# ML estimates for possibly hypothetical materials

[ML-PBEsol] LuTi2O2 in Immm, no. 71: energy of formation = -2.28 eV per atom
[ML-r2SCAN+U] Rb4Fe5Ge2O13 in P21, no. 4: energy of formation = -1.82 eV per atom
[ML-r2SCAN] La4AgAl in C2221, no. 20: energy of formation = -0.22 eV per atom
[ML-r2SCAN] Ca2Zr19MoN6O9 in Fm-3m, no. 225: energy of formation = -2.01 eV per atom
[ML-r2SCAN] HfV14Ni in Cmmm: energy of formation = 0.00 eV per atom
[ML-r2SCAN+rVV10] WV2Se6 in C2/m: energy of formation = -0.70 eV per atom
[ML-HSE06] CaHf10Ti14O50 in P-1, no. 2: energy of formation = -3.30 eV per atom
[ML-r2SCAN+U+rVV10] CsCuFeF6 in P-1, no. 2: energy of formation = -2.52 eV per atom